Estimates, from a fitted model

For each compound: ML-estimated elastic constant c11 [gigapascals]; ML-estimated hardness [gigapascals]; ML-estimated formation energy [eV/atom]; ML-estimated highest optical mode frequency [cm⁻¹]
Mg<sub>0.99</sub>Mn<sub>0.01</sub>O<sub>2</sub>H<sub>2</sub> | 159, 3.78, -1.92, 4014
Al<sub>0.6</sub>Pt<sub>3.4</sub> | 326, 2.69, -0.40, 268
Sr3Bi2S6 | 86, 1.56, -1.44, 271
Mn0.62Fe0.38 | 176, 5.9, -0.05, 312
Ta<sub>0.9</sub>W<sub>0.1</sub> | 293, 2.51, -0.03, 180
RbBaTe2F11 | 37.2, 1.63, -2.73, 577
Ba<sub>3</sub>Co<sub>3</sub>O<sub>9</sub>Y | 180, 7.4, -2.40, 659
Zr<sub>0.37</sub>SrTi<sub>0.63</sub>O<sub>3</sub> | 299, 9.6, -3.53, 785